Machine-learned estimates follow: all values approximate what the named method would give, and none is a calculation or measurement. Some random noise has been added.

In the case of a titanium monovacancy next to vanadium at the titanium position in anatase TiO₂, the binding energy (positive if they attract) (between neutral defects) from ML-predicted HSE06 is about 3.5 eV.
For antimony(0001) deposited over N at 12.0 atoms per nm² on Re-terminated rhenium diboride-type rhenium diboride (0001) (remark: not checked against measurements), ML-predicted r²SCAN gives the film-substrate work of separation (including relaxation, with the impurity remaining on the surface where it is more stable) as 0.37 J m-2.
With the ML-predicted r²SCAN functional, the interfacial segregation energy (energy at the preferred interface site, taking the semiconductor interior as zero) for Ag at an interstitial site in the interfacial region of nickel germanide/SiGe(110) (remark: an idealized interface) works out to -1.5 eV.
In the ML-predicted r2SCAN+rVV10 description of silver(111)/zirconia(001) (tetragonal zirconia type) with 1 ML of S between film and substrate (remark: this method failed a lab check: a work of adhesion's change between two substrates), the film-substrate work of separation (including relaxation, with the impurity remaining on the surface where it is more stable) is 0.2 J m-2.
The ML-predicted r²SCAN number for the interface segregation energy (lowest-energy interface site minus semiconductor bulk site) of substitutional As on the Ge site at the germanium(100) face beneath a layer of Gd3Si5 (remark: an idealized interface) is about -2.1 eV.
For lithium niobate-type lithium niobate (11-20) coated with tin(100), with 4.9 C atoms per square nanometre at the boundary (remark: this method failed a lab check: a work of adhesion's change between two substrates), the relaxed work of separation (cost per unit area of detaching the film, with the impurity on the more favourable face) at the ML-predicted r2SCAN+rVV10 level of theory is 0.4 J m-2.
In ML-predicted HSE06, the binding energy (positive if they attract) (between neutral defects) associated with Mo_i–Pt_i in cubic Sc2O3 (Ia-3) is 1.4 eV.
